All values below are estimates from a machine-learned model of what the named method would give, not calculations or measurements. Some random noise has been added.

Method: ML-estimated HSE06; property: neutral-pair binding energy; structure: the first-neighbour pair formed by a single Bi atom replacing N and a single O interstitial in wurtzite AlN; value: 2.1 eV.
Note on Sn(100) on VN(001) (rock salt structure) with 1.12 ML of S where the two meet (remark: not checked against measurements): relaxed adhesion energy (work per area to split the interface, minimized over which surface keeps the impurity) with ML-estimated r2SCAN is about 0.6 J/m².
The short answer is that the ML-estimated HSE06 neutral-pair binding energy (positive when the pair is more stable than its separate neutral parts) for a defect pair in TiO2 (I41/amd) with interstitial Fe next to C at a site normally held by O is 3.6 eV.
When Re occupying one Si site and the Ru interstitial on neighbouring sites in SiGe (F-43m) is treated with ML-estimated HSE06, the binding energy (separated minus paired, all defects neutral) is about 2.1 eV.
For reference, the ML-estimated HSE06 binding energy (drop in energy from two distant neutral defects to one neutral pair) for the Na adatom directly beside the Ni_Mo substitutional defect in monolayer MoSe2 is 1.92 eV.
The predicted neutral complex binding energy for Cd on the In sublattice paired with Se on the P sublattice at nearest-neighbour distance in InP, using ML-estimated HSE06, is 1.55 eV.
